Surrogate-model predictions

formula	theory	remark	W_sep [J/m²]
I4/mmm Pt2Si(101) on Cmcm AgCuS(100)	surrogate r²SCAN+rVV10	this method failed a lab check: work of separation	1.54
face-centered cubic Ag (110)/tetragonal ZnGa2Te4 (100)	surrogate r²SCAN+rVV10	this method failed a lab check: work of separation	0.91
orthorhombic Ir2Si (001)/WC-type ZrTe (10-11)	surrogate r²SCAN+rVV10	-	3.65
P63/mmc Ti(0001) on P4/nmm SmSF(001)	surrogate r²SCAN+rVV10	this method failed a lab check: work of separation	2.56